Estimated by a model fitted to DFT

We ran ML-predicted HSE06 on Si on Hf's site next to interstitial Ni in monoclinic HfO2 (remark: shallow levels aren't counted) and found that its transition level above valence band (-1/-2) is 4.91 eV.

When the Ni_i defect next to S on the O sublattice in rutile GeO2 (P42/mnm) is calculated with ML-estimated HSE06, the fixed-charge binding energy (q = +1) is 0.26 eV.

When interstitial Mn in the +2 charge state in zinc-blende ZnTe is calculated with ML-estimated r2SCAN, the hopping barrier for long-range diffusion is 0.62 eV.

We ran ML-HSE06 on one Na atom in an interstitial position with an interstitial C atom as its nearest neighbour in diamond cubic Si (Fd-3m) and found that its neutral complex dissociation energy is 1.2 eV.

When the 1NN complex of Al occupying one Zn site with an extra Li atom between lattice sites in wurtzite ZnO is calculated with surrogate HSE06, the binding energy (Fermi level at the conduction band's bottom) is -0.59 eV.

When the Na interstitial adjacent to H at an interstitial site in c-BN is calculated with surrogate HSE06, the binding energy (positive if they attract) (H_i(+1) + Na_i(+1) → H_i–Na_i(+2)) is -0.14 eV.

When the +2 state of Ta_int in TiO2 (anatase) is calculated with ML-estimated r2SCAN, the rate-limiting migration barrier is 1.58 eV.

When a complex of a single Be atom replacing Si and N at an interstitial site at nearest-neighbour separation in 4H-SiC (P63mc) is calculated with surrogate HSE06 (remark: shallow levels aren't counted), the thermodynamic charge transition level (+1/0) from the valence band is 0.78 eV.

We ran ML-HSE06 on Ge on Ga's site next to Hf on Ga's site in wurtzite GaN (remark: shallow levels aren't counted) and found that its energy of the +2/0 transition above the valence band top is 3.19 eV.

We ran ML-estimated HSE06 on the C_Cd-Fe_i pair in zinc-blende CdTe (F-43m) (remark: shallow levels aren't counted) and found that its transition level above valence band (+3/+2) is 0.15 eV.

We ran ML-estimated HSE06 on the O_S-P_Mo pair in 2H-MoS2 (P63/mmc) (remark: shallow levels aren't counted) and found that its ε(0/-1) − E_V is 0.24 eV.

We ran ML-estimated HSE06 on an oxygen interstitial beside a manganese interstitial in α-Al2O3 (remark: shallow levels aren't counted) and found that its -1/-2 transition level relative to the CBM (downward) is 1.6 eV.

When an interstitial Be atom paired with substitutional N on the O site at nearest-neighbour distance in hafnon, HfSiO4 is calculated with ML-HSE06 (remark: shallow levels aren't counted), the energy of the +3/+2 transition below the conduction band bottom is 6.69 eV.

We ran ML-estimated HSE06 on vanadium at an interstitial site next to Be at an interstitial site in rutile SnO2 and found that its binding energy Eb (energy released on pairing) for Be_i^{2+} + vanadium_i^{+} ⇌ (Be_i-vanadium_i)^{3+} is -0.35 eV.

We ran ML-predicted HSE06 on the V_O-Be_i complex in α-quartz SiO2 and found that its binding energy at E_F = the valence band's top is -2.5 eV.

When the Fe_i defect and the C_i defect on neighbouring sites in HfZrO4 (Pc) (an ordered alloy) is calculated with surrogate HSE06, the fixed-charge binding energy for C_i(0) + Fe_i(+1) → C_i–Fe_i(+1) is 0.73 eV.